According to ML-r2SCAN, trigonal Zn₂MgGe₂O₇ in P3m1 has a longitudinal sound speed of 6.87 km/s.